Estimates for ideal, clean interfaces

| crystal | functional | remark | work of separation W_sep [J/m²] |
|---|---|---|---|
| film of cubic SrMg(111) on hexagonal lutetium(0001) | ML-r²SCAN+rVV10 | - | 1.8 |
| Pnma PtSi(100) on P63mc CuI(10-10) | ML-r²SCAN+rVV10 | this method failed a lab check: work of separation | 0.9 |
| film of cubic lanthanum antimonide (100) on tetragonal tin(100) | ML-r²SCAN+rVV10 | - | 1 |
| P4/nmm LaCuOSe(102) on Fm-3m KH(100) | ML-r²SCAN+rVV10 | - | 0.5 |